Compound  Space group  Functional  Reflectance at a wavelength of 550 nm [%]
monoclinic Ga₂SnBi  P2₁/m  ML-r²SCAN+rVV10  84
orthorhombic TcNiSi₂  Pnma  ML-r2SCAN  46
Cs3Hf4Si4  Immm  ML-r2SCAN  39
rhombohedral YSc₂Pd₄Ga  R3̄m  ML-r2SCAN  44